Estimates, from a fitted model

"SrLi2MnV2O8","ML-estimated bandgap","2.30 electron-volts"
Similarly, the ML-estimated band gap of Ba$_{3}$Sn$_{0.72}$Bi$_{2.28}$Se$_{8}$ (Pnma, no. 62) is 0.11 electron volts.
GdB(SbTe4)2 has an ML-estimated band gap E_g that is 0.26 electron volts.
Meanwhile, the ML-estimated fundamental band gap of Li2La2GeO6 is 5.25 eV.
Likewise, YMgAsO possesses an ML-estimated band gap of 2.53 electron-volts.
BaHf(AsS$_{4}$)$_{2}$ (room temperature) — ML-estimated band gap E_g: 2.4 electron-volts
In what follows, the ML-estimated band gap of In$_{0.12}$Al$_{0.88}$Sb is taken as 1.70 electron volts.
# room-temperature ML-estimated band gap for K$_{2}$MnGeSe$_{4}$
value = '2.1 eV'